Values estimated by a neural network for possibly hypothetical materials:

(1 0 0) ZnBS₂ surface in P2₁, from the bulk band edges by ML-r²SCAN -> VBM depth below vacuum 5.81 eV
(1 5 0) CrMoO₄ surface in Cmm2, from the bulk band edges by ML-HSE -> VBM depth below vacuum 6.93 eV
(1 1 0) GaP surface in F4̄3m, from the bulk band edges by ML-r2SCAN+rVV10 -> VBM depth below vacuum 5.51 eV
(0 0 1) Sr₂Bi₂O₂S₃ surface in P4/nmm, from the bulk band edges by ML-HSE -> VBM depth below vacuum 5.21 eV
(2 2 1) Ce₂CdO₂Se₂ surface in P4₂/nmc, from the bulk band edges by ML-HSE -> VBM depth below vacuum 4.46 eV
(1 0 1̄) Nd₂Te₃ surface in P2₁/m, from the bulk band edges by ML-HSE (remark: 4f levels left out) -> VBM depth below vacuum 5.07 eV
(0 1 0) Cd₂ZnS₃ surface in Imm2, from the bulk band edges by ML-HSE -> VBM depth below vacuum 6.69 eV
BaCO3 in P-1, (112) surface, from the bulk band edges by ML-HSE -> VBM depth below vacuum 6.48 eV